Estimates from a network trained on simulations for possibly hypothetical materials (not first-principles results).

ML-hybrid DFT (HSE06) run on GeO5Tm2 in Cccm, no. 66 (remark: 4f levels left out) finished: predicted smallest valence-to-conduction band separation at the same k-point = 5.44 eV